formula  symmetry  case  theory  remark  result
junction between In₀.₂₅Al₀.₇₅N and Al₀.₆₂₅Ga₀.₃₇₅N (substrate: AlN(0001))  -  -  ML-HSE06 + SOC  this method failed a lab check  conduction band offset (Al₀.₆₂₅Ga₀.₃₇₅N relative to In₀.₂₅Al₀.₇₅N) 0.85 eV
non-crystalline Bi₂O₃/BaO-doped TiO₂ (16.3 mol% Bi₂O₃ and 4.7 mol% BaO)  -  -  ML-r2SCAN+rVV10  a learned potential made the glass  density (d) 5.65 g cm⁻³
ZrSiS/1L SnSe  -  -  ML-r2SCAN+rVV10  -  unrelaxed work of separation W_sep 0.39 J m⁻²
TaN(10-10) [P-6m2]/BeS(100) [F-43m] stack  -  -  ML-r2SCAN+rVV10 with HSE06 band edges  this method failed a lab check  n-type Schottky barrier 2.98 eV
Na₂LiGaAs₂(100) slab  Cmce, #64  from the bulk band edges  ML-r2SCAN+rVV10  -  VBM depth below vacuum 3.31 eV
amorphous As17Te65S18  -  -  ML-r2SCAN+D3  a learned potential made the glass  predicted band gap (tail states excluded) 1.02 eV
junction between BiScO₃ and KTa₀.₅Nb₀.₅O₃ (substrate: SrGeO₃(001))  -  -  an ML model of a dielectric-dependent hybrid + SOC  this method failed a lab check  valence band offset (BiScO₃ relative to KTa₀.₅Nb₀.₅O₃) 1.19 eV
CrAs (chromium arsenide)  Pnma, #62  -  ML-r2SCAN  -  shear modulus of elasticity 63 GPa
Sr₂Ni₃SnAs₄  Cmcm, #63  -  ML-r2SCAN  -  shear modulus of elasticity 38.1 GPa
YMnCoC₂  I-4m2, #119  -  ML-r2SCAN  -  B0 173 GPa
CaAl₂/In₂AsP(110)  -  -  ML-r2SCAN  -  interface energy E_int -0.28 J m⁻²
Cu6As2Se  P4/nmm  -  ML-r2SCAN  -  E_f 0.00 eV atom⁻¹
Fe₂VN₂F₅  P2₁/c, #14  -  ML-r2SCAN+U  -  shear modulus of elasticity 32.0 GPa
CsLiSe  P4/nmm  (001) surface  ML-r2SCAN  -  specific surface energy 0.08 J m⁻²
C14H18Br2N6O6Pd  P-1  -  ML-r2SCAN+rVV10  -  effective mass of holes 11.8 m_0
junction between KTa₀.₇₅Nb₀.₂₅O₃ and PbZr₀.₂₅Ti₀.₇₅O₃ (substrate: SrTiO₃(001))  -  -  an ML model of a dielectric-dependent hybrid + SOC  this method failed a lab check  conduction band offset (PbZr₀.₂₅Ti₀.₇₅O₃ relative to KTa₀.₇₅Nb₀.₂₅O₃) 0.10 eV
Sc2ZnCo3Pt4Au8  Cmmm  -  ML-r2SCAN  without LO-TO splitting  highest phonon wavenumber at q = 0 (without LO–TO splitting) 240 1/cm
Li3DyAg8Sn4  Pm-3m  (110) surface  ML-RPBE  -  CO adsorption energy using the revised PBE functional of Hammer, Hansen and Nørskov -0.54 eV
NdPt₂(111) [Fd-3m] on a CoSi₂(111) [Fm-3m] substrate  -  -  ML-r2SCAN+rVV10  this method failed a lab check  W_sep 3.29 J m⁻²
Na₆CdF₈  Fm-3m, #225  Nd(Na)  ML-HSE06  further charges may be stable; 4f levels left out  transition level ε(+1/0) measured from the VBM 5.69 eV
Ca₂PdZn₇  P-4m2, #115  -  ML-r2SCAN  -  B0 67 GPa
Ta3Au on Si(111)  -  -  ML-r2SCAN  -  interface energy E_int 0.49 J m⁻²
Ta(110) on Al₂SiO₅(101)  -  -  ML-r2SCAN+rVV10  this method failed a lab check  W_sep 1.50 J m⁻²
MnTe(0001) [P6₃/mmc] deposited on ZrMo₂O₈(20-1) [C2/c]  -  -  ML-r2SCAN+rVV10 with HSE06 band edges  -  valence band offset (MnTe relative to ZrMo₂O₈) 3.67 eV